According to ML-hybrid DFT (HSE06), the orthorhombic CaCl2(100) surface [Pnma, #62] (from the bulk band edges) has a VBM depth below vacuum of 8.89 eV.